Machine-learning estimates for known or invented materials (not simulated directly):

an ML model of an optimally tuned hybrid with spin-orbit coupling run on Ba6MnNb4O18 (R-3m, no. 166) finished: predicted band gap = 4.09 eV
ML-r2SCAN on a learned potential's paths run on YRu2In (Pmma, no. 51), Ru vacancy migration, path: the easiest finished: migration barrier = 1.73 eV